Surrogate-model predictions

Formula	Functional	Ideal work of separation (W_sep) [J m-2]
P63/mmc Mg(0001) on P42/mnm IrO2(110)	ML-predicted r2SCAN+rVV10	3.56